Estimates for ideal, clean interfaces

With ML-estimated r2SCAN+rVV10, we obtain for Pm-3m YPt3(110) on P213 ZrOS(100) (remark: this method failed a lab check: work of separation) a work of interfacial separation of 2.3 J m-2.

Calculations on Pnnm Zr2Se(100) on Cc Cu2GeS3(010) with ML-estimated r2SCAN+rVV10 (remark: this method failed a lab check: work of separation) yield a work of interfacial separation of 1.86 J m-2.

Calculations on Pm-3n Nb3Pt(111) on Im-3m Ra(110) with ML-estimated r2SCAN+rVV10 yield a work of interfacial separation of 1.7 J m-2.

Calculations on Sr(111) on BaO(110) (rock salt structure) with ML-estimated r2SCAN+rVV10 (remark: this method failed a lab check: a work of adhesion's change between two substrates) yield a work of separation (WoS) of 0.88 J m-2.

Calculations on P63/mmc Zr(10-11) on I4/mcm SrS2(001) with ML-estimated r2SCAN+rVV10 (remark: this method failed a lab check: work of separation) yield a work of interfacial separation of 3.49 J m-2.

Calculations on Pm-3m MgAg(110) on Pmc21 InGaN2(100) [wurtzite (11-20)] with ML-estimated r2SCAN+rVV10 (remark: this method failed a lab check: work of separation) yield a work of interfacial separation of 2.09 J m-2.

With ML-estimated r2SCAN+rVV10, we obtain for the CoSi(110) (FeSi structure)–Ag(001) interface (remark: this method has passed no lab check, and failed one on pairs that react) a work of separation (WoS) of 2.14 J m-2.

Calculations on Pnma NiSi(001) on Im-3m Fe(110) with ML-estimated r2SCAN+rVV10 yield a work of interfacial separation of 3.69 J m-2.

With ML-estimated r2SCAN+rVV10, we obtain for Pm-3m YZn(110) on R-3m KTbS2(0001) (remark: this method failed a lab check: work of separation) a work of interfacial separation of 0.38 J m-2.

Calculations on P63/mmc Ti3Al(0001) on P63/mmc Cd(0001) with ML-estimated r2SCAN+rVV10 yield a work of interfacial separation of 2.55 J m-2.

With ML-estimated r2SCAN+rVV10, we obtain for P63/mmc Mg(0001) on Pnma BaCl2(001) (remark: this method failed a lab check: work of separation) a work of interfacial separation of 0.32 J m-2.

With ML-estimated r2SCAN+rVV10, we obtain for Pm-3n Nb3Au(100) on I-4 Cu2ZnSnS4(100) (remark: this method failed a lab check: work of separation) a work of interfacial separation of 3.07 J m-2.

Calculations on the TaN-terminated TaN(0001) (ε-TaN structure)–Ce(001) interface with ML-estimated r2SCAN+rVV10 (remark: this method has passed no lab check, and failed one on pairs that react) yield a work of separation (WoS) of 4.04 J m-2.

With ML-estimated r2SCAN+rVV10, we obtain for Fddd TiGe2(010) on P63/mmc Mg(10-11) a work of interfacial separation of 1.6 J m-2.

With ML-estimated r2SCAN+rVV10, we obtain for P4/mbm Hf3Ge2(110) on P42/nmc ZrO2(100) (remark: this method failed a lab check: work of separation) a work of interfacial separation of 2.46 J m-2.

Calculations on P-4m2 AlInP2(112) [zincblende (110)] on Cmc21 ZrGeTe4(010) with ML-estimated r2SCAN+rVV10 yield a work of interfacial separation of 0.37 J m-2.